Surrogate-model predictions

## zinc-blende ZnS, substitutional Na on the Zn sublattice paired with interstitial Fe
ML-HSE06 results
binding energy with the Fermi level at the valence band's top: 1.24 eV

## alpha-Al2O3 (space group R-3c), 1NN complex of F substituting for O with Cu at an interstitial site
ML-predicted HSE06 results
equilibrium binding energy at the valence band's top: -1.16 eV

## 4H-SiC (space group P63mc), Be at a C site next to Hf in place of one Si atom
ML-HSE06 results
binding energy (positive if they attract) (Be_C(-2) + Hf_Si(0) → Be_C–Hf_Si(-2)): 0.03 eV

## α-quartz SiO2, Y substituting for Si beside Al replacing a Si atom
ML-HSE06 results
reaction energy gain for Al_Si(-1) + Y_Si(0) → Al_Si–Y_Si(-1): 0.6 eV

## monoclinic ZrO2, substitutional sulfur on the oxygen sublattice next to an O_i interstitial
ML-predicted HSE06 results
energy released by the reaction S_O(+4) + O_i(0) → S_O–O_i(+4): 3.12 eV

## monoclinic HfO2 (space group P21/c), first-neighbour pair formed by Ti occupying one Hf site and substitutional B on the Hf site
surrogate HSE06 results
binding energy (positive if they attract) (B_Hf(-1) + Ti_Hf(0) → B_Hf–Ti_Hf(-1)): 0.34 eV

## zinc-blende GaP (space group F-43m), interstitial F next to interstitial K
ML-HSE06 results
stabilization energy of the pair in F_i(-1) + K_i(+1) → F_i–K_i(0): 0.67 eV

## α-quartz GeO2 (space group P3121), S_O-C_i pair
estimated HSE06 results
binding energy (positive if they attract) (S_O(0) + C_i(0) → S_O–C_i(0)): 0.82 eV

## β-Si3N4, Te_N substitutional defect and the H_i defect side by side
ML-predicted HSE06 results
energy lowering upon pairing, Te_N(-1) + H_i(-1) → Te_N–H_i(-2): 0.03 eV

## hexagonal La2O3, boron at a lanthanum site paired with an oxygen atom at an interstitial site
ML-predicted HSE06 results
pair binding energy at total charge -2: 0.81 eV

## diamond, Mg atom occupying a C site next to a N atom at an interstitial site
ML-estimated HSE06 results
binding energy of the -1 complex: 3.52 eV

## zinc-blende InP (space group F-43m), Ga_P-Mn_In pair
ML-HSE06 results
stabilization energy of the pair in Ga_P(-1) + Mn_In(-1) → Ga_P–Mn_In(-2): 0.27 eV

## bixbyite In2O3 (space group Ia-3), lanthanum on the indium site next to a Sn_In substitution
estimated HSE06 results
neutral binding energy: 0.07 eV

## beta-Ga2O3, magnesium substituting for gallium paired with scandium substituting for gallium
ML-estimated HSE06 results
energy gain upon Mg_Ga(0) + Sc_Ga(0) → Mg_Ga–Sc_Ga(0): 0.06 eV

## cuprite Cu2O, nearest-neighbor pair of Mo in place of one Cu atom and Al substituting for Cu
ML-predicted HSE06 results
binding energy (positive if they attract) (Al_Cu(0) + Mo_Cu(+1) → Al_Cu–Mo_Cu(+1)): 0.13 eV

## cubic BN, Ge_B substitutional defect adjacent to the Zn_B substitutional defect
ML-estimated HSE06 results
binding energy (positive if they attract) (between neutral defects): 5.4 eV